Approximate values from a learned model for possibly hypothetical materials (not first-principles results).

Q: What does ML-DFT (r2SCAN) give for the (102) surface of intermetallic Hf<sub>2</sub>ZrAg [P4/mmm, #123]?
A: The vacuum work function is 4.07 eV.

Q: What does ML-r2SCAN+U give for magnesium titanium oxide (Mg<sub>3</sub>Ti<sub>2</sub>O<sub>7</sub>) [Pccn, #56]?
A: The predicted electronic band gap is 3.41 eV.